Within ML-HSE06, amorphous AlSiScOx (Al:Si:Sc = 56:39:5) (remark: a learned potential made the glass) is found to have an estimated E_g including tail states of 5.62 eV.

amorphous Ge–As–Te–Se (12 at.% Ge, 16 at.% As, 32 at.% Te and 40 at.% Se) was studied in ML-HSE06 (remark: a learned potential made the glass), where its estimated electronic band gap ignoring tail states equals 1.76 eV.

amorphous Si–Se (12 at.% Si and 88 at.% Se) was studied in ML-r²SCAN+D3 (remark: a learned potential made the glass), where its estimated electronic band gap ignoring tail states equals 1.77 eV.

amorphous Ge41Si20Se39 was studied in ML-HSE06 (remark: a learned potential made the glass), where its estimated electronic band gap ignoring tail states equals 1.76 eV.

amorphous Si-Mg-O-N (cation ratio Si:Mg = 87:13, N/(N+O) = 0.19) was studied in ML-HSE06 (remark: a learned potential made the glass), where its estimated E_g including tail states equals 4.81 eV.

Within ML-r²SCAN+D3, amorphous Ge–Sb–Te (20 at.% Ge, 9 at.% Sb and 71 at.% Te) (remark: a learned potential made the glass) is found to have an estimated electronic band gap ignoring tail states of 0.91 eV.

Within ML-HSE06, amorphous Ge–Si–Te (25 at.% Ge, 33 at.% Si and 42 at.% Te) (remark: a learned potential made the glass) is found to have an estimated electronic band gap ignoring tail states of 1.48 eV.

Within ML-r²SCAN+D3, amorphous Si–As–Sb–Te (22 at.% Si, 12 at.% As, 21 at.% Sb and 45 at.% Te) (remark: a learned potential made the glass) is found to have an estimated electronic band gap ignoring tail states of 1.15 eV.

Within ML-r²SCAN+D3, amorphous Sb18Ga7Se75 (remark: a learned potential made the glass) is found to have an estimated electronic band gap ignoring tail states of 1.07 eV.

Within ML-r²SCAN+D3, amorphous Si18Ge7Te45As30 (remark: a learned potential made the glass) is found to have an estimated electronic band gap ignoring tail states of 1.20 eV.

amorphous SiAlScYOx (Si:Al:Sc:Y = 48:29:16:7) was studied in ML-HSE06 (remark: a learned potential made the glass), where its estimated E_g including tail states equals 5.67 eV.

amorphous AlYSiOx (Al:Y:Si = 45:28:27) was studied in ML-r²SCAN (remark: a learned potential made the glass), where its estimated E_g including tail states equals 4.48 eV.

Within ML-r²SCAN+D3, amorphous Ge–Sb–Se (28 at.% Ge, 4 at.% Sb and 68 at.% Se) (remark: a learned potential made the glass) is found to have an estimated electronic band gap ignoring tail states of 1.72 eV.

amorphous Si52Al48 oxynitride with 20% N was studied in ML-HSE06 (remark: a learned potential made the glass), where its estimated E_g including tail states equals 4.66 eV.

Within ML-r²SCAN, amorphous Si-La-Y-O-N (cation ratio Si:La:Y = 52:34:14, N/(N+O) = 0.39) (remark: a learned potential made the glass) is found to have an estimated E_g including tail states of 3.16 eV.

amorphous Si38Mg31Sr31 oxide was studied in ML-HSE06 (remark: a learned potential made the glass), where its estimated E_g including tail states equals 5.19 eV.